a TaIr/Ge (100) Schottky contact was studied in ML-r²SCAN, where its interfacial energy γ equals 1.12 J m-2.
Within ML-r2SCAN and r2SCAN+rVV10, Rb<sub>2</sub>Sr<sub>2</sub>MoPdSe<sub>3</sub>S<sub>4</sub> (P-1) is found to have an ε<sub>s</sub> of 9.0.
Within ML-r²SCAN, RhV<sub>2</sub>Se<sub>4</sub> (Cm) (remark: without LO-TO splitting) is found to have a highest phonon wavenumber at q = 0 (without LO–TO splitting) of 296 1/cm.
Within ML-r2SCAN+rVV10, tetragonal Mo<sub>3</sub>B<sub>2</sub> (100) on tetragonal KAlF<sub>4</sub> (001) (remark: this method failed a lab check) is found to have an ideal work of separation (W<sub>sep</sub>) of 0.34 J m-2.
Within ML-HSE, SrMg<sub>2</sub>Nb<sub>6</sub>O<sub>18</sub> (Amm2) is found to have an E<sub>f</sub> of -2.82 eV per atom.
Within ML-r2SCAN+rVV10, amorphous Ga oxynitride with 34% N (remark: a learned potential made the glass) is found to have a formation energy E<sub>f</sub> of -1.47 eV per atom.
amorphous Si78Ti12B10 oxide was studied in ML-r2SCAN+rVV10 (remark: a learned potential made the glass), where its Young modulus equals 58 GPa.
Within ML-r2SCAN+rVV10, a neutral silver vacancy defect (Va<sub>Ag</sub>) in Fr<sub>2</sub>AgVTe<sub>4</sub> (Fddd) (Ag-rich chemical potentials) is found to have an E<sub>form</sub> of 1.07 eV.
Within ML-r²SCAN, Yb<sub>2</sub>O<sub>2</sub>(SnO<sub>3</sub>) (Pm) is found to have a hole effective mass m<sub>h</sub>* of 6.5 m_e.
Within ML-RPBE, MnW<sub>2</sub>O<sub>6</sub> (0001) (P-31m) is found to have a RPBE ΔE<sub>ads</sub>(*O) of 1.30 eV.
La2Y2O5(O2) (P-3m1) was studied in ML-r²SCAN, where its hole effective mass m<sub>h</sub>* equals 2.35 m_e.
Within ML-r2SCAN+rVV10, a neutral silver vacancy defect (v<sub>Ag</sub>) in AgPt<sub>2</sub>RhSe<sub>6</sub> (P-31m) (Ag-rich chemical potentials) is found to have an E<sub>form</sub> of 0.50 eV.
LiMgBr<sub>2</sub>Cl (C2/m) was studied in ML-HSE, where its estimated band gap equals 5.94 eV.
Within ML-r2SCAN+rVV10, I41/amd In2S3(001) on Fm-3m Cs2TeCl6(100), fit 3 (remark: this method failed a lab check) is found to have an ideal work of separation (W<sub>sep</sub>) of 0.27 J m-2.
Within ML-r²SCAN, Na2SiNiAg4F16 (P-1) is found to have a conduction-band effective mass of 5.7 m_e.
La20Co9O40 (P-1) was studied in ML-r²SCAN, where its hole effective mass m<sub>h</sub>* equals 6.6 m_e.
Na2Zr2Sc3Te6As3 (P-6m2) was studied in ML-r2SCAN+rVV10, quasi-harmonic to first order, where its mean linear thermal expansion coefficient at 300 K from r2SCAN equals 15.5 ppm/K.
a-Te<sub>45</sub>Ge<sub>44</sub>Ga<sub>11</sub> was studied in ML-r2SCAN+rVV10 (remark: a learned potential made the glass), where its density ρ equals 5.43 g/cm3.
Within ML-r2SCAN with HSE06 band edges, an YIr<sub>2</sub>/c-BN (001) Schottky contact (remark: this method failed a lab check) is found to have a Schottky barrier to the conduction band of 3.87 eV.
BiGa<sub>3</sub> (213) (I-42d) was studied in ML-r2SCAN+rVV10, where its electron work function equals 4.27 eV.
A dilute Mg solute in Al (I4/mmm) was studied in ML-r²SCAN, where its impurity solution energy relative to its pure element equals 0.28 eV.
the rhombohedral LiPb (10-11)/rhombohedral Bi<sub>2</sub>Te<sub>3</sub> (0001) interface was studied in ML-r2SCAN+rVV10 with HSE06 band edges (remark: this method failed a lab check), where its Schottky barrier to the conduction band equals -0.88 eV.
Within ML-r²SCAN, the (31-1) surface of Ca2Rh2Si3 (C2/m) is found to have an electron work function of 3.57 eV.
Within ML-r²SCAN, Cd<sub>2</sub>ZrSn<sub>2</sub>S<sub>8</sub> (001) (P2<sub>1</sub>2<sub>1</sub>2<sub>1</sub>) is found to have an ionization energy of 6.49 eV.